Surrogate-model predictions

SrHfO₃ (010)/orthorhombic CsPbBr₃ (010) stack
functional: ML-estimated r2SCAN+rVV10
work of separation W_sep: 0.98 J m⁻²

Fm-3m Pd(110) on P63/mmc Os(10-11)
functional: ML-estimated r2SCAN+rVV10
work of separation W_sep: 4.73 J m⁻²

Pt₂B (0001)/ScAl₃C₃ (0001) stack
functional: ML-estimated r2SCAN+rVV10
remark: this method failed a lab check: work of separation
work of separation W_sep: 2.34 J m⁻²

CoSn (0001)/GdSb (100) stack
functional: ML-estimated r2SCAN+rVV10
work of separation W_sep: 2.25 J m⁻²

MoP (0001)/AuSn₄ (010) stack
functional: ML-estimated r2SCAN+rVV10
work of separation W_sep: 3.37 J m⁻²

tetragonal GeO₂ (100)/CrN (100) stack
functional: ML-estimated r2SCAN+rVV10
work of separation W_sep: 1.62 J m⁻²

Ce(001) on ZrSi(111) (FeB structure)
functional: ML-estimated r2SCAN+rVV10
remark: this method has passed no lab check, and failed one on pairs that react
work of separation W_sep: 2.66 J m⁻²

P6222 NbGe2(0001) on I-42d AgInSe2(110)
functional: ML-estimated r2SCAN+rVV10
remark: this method failed a lab check: work of separation
work of separation W_sep: 1.26 J m⁻²

C2/m TaSb2(001) on Pnma NiGe(001)
functional: ML-estimated r2SCAN+rVV10
work of separation W_sep: 2.7 J m⁻²

Cmcm Fe3Al2Si4(001) on P63/mmc CaIn2P2(0001)
functional: ML-estimated r2SCAN+rVV10
remark: this method failed a lab check: work of separation
work of separation W_sep: 2 J m⁻²

NdAlO₃ (101̄4)/ZnSiN₂ (010) stack
functional: ML-estimated r2SCAN+rVV10
work of separation W_sep: 2.05 J m⁻²

wurtzite CuI (101̄0)/PbS (100) stack
functional: ML-estimated r2SCAN+rVV10
work of separation W_sep: 0.36 J m⁻²

LuS (100)/SnSe (010) (Cmcm) stack
functional: ML-estimated r2SCAN+rVV10
remark: this method failed a lab check: work of separation
work of separation W_sep: 0.84 J m⁻²

Ni₃Ge (100)/BaF₂ (110) stack
functional: ML-estimated r2SCAN+rVV10
remark: this method failed a lab check: work of separation
work of separation W_sep: 0.6 J m⁻²

I-42m Cu2ZnGeS4(001) on Pnma GeSe(001)
functional: ML-estimated r2SCAN+rVV10
work of separation W_sep: 0.49 J m⁻²

Nb(110) on TaSi2(10−11) (C40 structure)
functional: ML-estimated r2SCAN+rVV10
remark: this method has passed no lab check, and failed one on pairs that react
work of separation W_sep: 4.01 J m⁻²